ML estimates for real and hypothetical materials (not calculations).

With ML-r2SCAN, we obtain for Ag2FeSe4Si [#31] a predicted band gap of 0.81 eV.

Calculations on LaPd4Sc [#5] with ML-r2SCAN yield a ρ(300 K) of 30.8 μΩ cm.

Calculations on La18Y15Hf2Sc [Immm] with ML-r2SCAN yield a G of 19.7 GPa.

Calculations on In30Zn5.3Ga4.1Al1.6O58.9 glass with ML-r2SCAN (remark: a learned potential made the glass) yield a static dielectric constant ε0 of 15.2.